Rough figures, taken from calculations and perturbed at random

Q: What does approximate HSE06 give for the (C_Ga + O_N) complex in wurtzite gallium(III) nitride (P63mc, no. 186)?
A: The transition level above valence band (+2/+1) is 2.44 eV.

Q: What does approximate HSE06 give for the (Mg_Al + v_Al) complex in corundum (aluminium oxide) (remark: Mg_Al–v_Al can rearrange into a lower defect; v_Al can rearrange into a lower defect)?
A: The binding energy (positive if they attract) (Mg_Al(-1) + v_Al(-2) → Mg_Al–v_Al(-3)) is -0.38 eV.

Task: estimate the approximate HSE06 result for the (W_Hf + v_O) complex in monoclinic hafnium dioxide.
Answer: transition level above valence band (0/-1) 4.52 eV